Values estimated by a neural network

We ran ML-r2SCAN and r2SCAN+rVV10 on orthorhombic Cs2AcSmZn2S6 (Cmcm) and found that its Δn is 0.214.